Estimates, from a fitted model

ML-estimated melting point [kelvins]:
Li$_2$V$_4$O$_{11}$ is 1000
MgClF is 1200
KRh$_2$ is 1300
thallium(III) bromide (TlBr$_3$) is 430
Ni2Bi7 is 660
CrGa2 is 1000
Gd2Si is 1800
Cr$_3$B (Cmcm) is 2000